Estimated by a model fitted to DFT

At the ML-estimated HSE level, the Be_{i}-As_{B} associate in cubic boron nitride shows a complex binding energy for As_{B}⁰ + Be_{i}⁰ + e⁻ → (As_{B}-Be_{i})⁻ (positive if bound) of 2.43 eV.
At the estimated HSE level, the W_{Ga}-Te_{Sb} associate in GaSb (gallium antimonide) shows a complex binding energy for Te_{Sb}⁺ + W_{Ga}⁺ → (Te_{Sb}-W_{Ga})²⁺ (positive if bound) of -0.05 eV.
According to surrogate HSE, Mn on La's site next to Sc on La's site in hexagonal La2O3 (P-3m1) has a complex binding energy for n-type limit, EF = Ec (positive if bound) of -0.09 eV.
At the ML-estimated HSE level, the Mn_{i}-Zr_{In} associate in CuAu-I ordered GaInAs2 (ordered alloy structure) shows a complex binding energy for EF = Ev + Eg/2 (positive if bound) of 0 eV.